{"compound": "MgB2N2", "space_group": "R-3m", "system": "B and Mg on each other's sites, charge: 0", "method": "ML-r2SCAN", "close anti-site pair energy [eV]": 6.50}
{"compound": "triclinic lanthanum zinc vanadium selenide (LaZn2VSe6)", "space_group": "P-1, triclinic", "system": "La and Zn on each other's sites, charge: 0", "method": "ML-r2SCAN", "close anti-site pair energy [eV]": 2.05}
{"compound": "Sr4SiO6", "space_group": "R-3c", "system": "Sr and Si on each other's sites, charge: 0", "method": "ML-r2SCAN", "close anti-site pair energy [eV]": 4.40}
{"compound": "orthorhombic gadolinium iron boride (GdFeB4)", "space_group": "Pbam, orthorhombic", "system": "Fe and Gd on each other's sites, charge: 0", "method": "ML-r2SCAN", "close anti-site pair energy [eV]": 5.41}
{"compound": "Mg3MnO4", "space_group": "Cmmm", "system": "Mn and Mg on each other's sites, charge: 0", "method": "ML-r2SCAN+U", "close anti-site pair energy [eV]": 0.73}
{"compound": "trigonal Pt-Al compound Pt2Al3", "space_group": "P-3m1, trigonal", "system": "Al and Pt on each other's sites, charge: 0", "method": "ML-r2SCAN", "close anti-site pair energy [eV]": 2.84}
{"compound": "orthorhombic Ba-In compound Ba3In5", "space_group": "Cmcm, orthorhombic", "system": "In and Ba on each other's sites, charge: 0", "method": "ML-r2SCAN", "close anti-site pair energy [eV]": 2.15}
{"compound": "triclinic barium chromium nitride (Ba2CrN3)", "space_group": "P-1, triclinic", "system": "Ba and Cr on each other's sites, charge: 0", "method": "ML-r2SCAN", "close anti-site pair energy [eV]": 6.67}
{"compound": "triclinic C17H14CuN5S", "space_group": "P-1, triclinic", "system": "C and N on each other's sites, charge: 0", "method": "ML-r2SCAN+rVV10", "close anti-site pair energy [eV]": 0.41}
{"compound": "PaNb10Cr2Si6B6", "space_group": "P-42m", "system": "Si and Nb on each other's sites, charge: 0", "method": "ML-r2SCAN", "close anti-site pair energy [eV]": 3.53}
{"compound": "monoclinic CoO6Sb3Zn", "space_group": "C2/c, monoclinic", "system": "Sb and Zn on each other's sites, charge: 0", "method": "ML-r2SCAN+U", "close anti-site pair energy [eV]": 1.82}
{"compound": "orthorhombic Cd2CoEr2GeIn2", "space_group": "Cmcm, orthorhombic", "system": "Co and In on each other's sites, charge: 0", "method": "ML-r2SCAN", "close anti-site pair energy [eV]": 1.29}
{"compound": "monoclinic BaCa7Ge8O4Sc7Y", "space_group": "Pm, monoclinic", "system": "Sc and O on each other's sites, charge: 0", "method": "ML-r2SCAN", "close anti-site pair energy [eV]": 6.04}
{"compound": "Mg5Te4S", "space_group": "Immm", "system": "S and Te on each other's sites, charge: 0", "method": "ML-r2SCAN", "close anti-site pair energy [eV]": -0.19}
{"compound": "LiHg2PS4", "space_group": "Pmn21", "system": "Hg and Li on each other's sites, charge: 0", "method": "ML-r2SCAN", "close anti-site pair energy [eV]": 0.26}
{"compound": "KCu3S2", "space_group": "Fd-3m", "system": "K and Cu on each other's sites, charge: 0", "method": "ML-r2SCAN+rVV10", "close anti-site pair energy [eV]": 1.92}